None of the values below was calculated or measured; each is a machine-learned estimate of what the named method would yield. Some random noise has been added.

Surrogate HSE06 | C on F's site next to interstitial Zn in CaF2 (Fm-3m) | binding energy for neutral pair from neutral constituents (energy released on pairing) | 3.98 eV
As for a single Se vacancy next to Be on the W sublattice in ML WSe2, the defect binding energy (pair and separate parts all uncharged, positive means bound) with surrogate HSE06 comes out at 1.49 eV.
At the surrogate HSE06 level, the E$_b$ (neutral defects, energy released on pairing) for the ($\mathrm{Mg_{B}}$–$\mathrm{Al_{i}}$) defect complex in cubic BAs is 2.3 eV.
For the neutral-pair binding energy for one Ru atom adsorbed on the sheet as a nearest neighbour of the Fe adatom in ML WS2, the surrogate HSE06 value is 2.0 eV.
Using surrogate HSE06, we find that the Eb for neutral pair from neutral constituents (positive means attraction) for a nearest-neighbor Te_O–Cl_i pair in ceria (CeO2) is about 0.94 eV.
